Estimates, from a fitted model

compound | ML-estimated band gap [eV]
ErEuAgS3 2.02
Cs3Bi1.23Sb0.77Br9 2.41
SrSbClO2 [No. 63] 3.64
Ti0.67STe 0.49
H32N46 5.20
Ho1.6Y0.4MnGe2O7 3.46
CuHgS0.95O0.05Cl 2.02
Pr0.8La1.2Ir2O7 0.17
Ag2OsI6 1.19
K2ZnO2 3.73
N2OHf2 2.90
TlIn2AgSe4 1.30
Pr1.6Yb0.4TeO2 [No. 139] 1.81
CsSc2Ag3Se5 1.37
YAg3Se3 1.11
Y0.79La1.21O3 5.33